# Estimates from a network trained on simulations for materials that may not exist

Task: estimate the ML-r2SCAN result for orthorhombic CuGaHf (Immm, no. 71).
Answer: interband part of Im ε(ω) at a photon energy of 3 eV 11.2

Q: What does ML-r2SCAN give for trigonal Mn2Nb4Zn3 (P-3m1, no. 164)?
A: The interband part of Im ε(ω) at a photon energy of 3 eV is 19.8.

Task: estimate the ML-r2SCAN result for monoclinic Al8GaRhZr2 (C2/m, no. 12).
Answer: interband part of Im ε(ω) at a photon energy of 3 eV 20.9

Task: estimate the ML-r2SCAN+rVV10 result for Sr3Sc2Bi4 (C2/m).
Answer: interband part of Im ε(ω) at a photon energy of 3 eV 11.0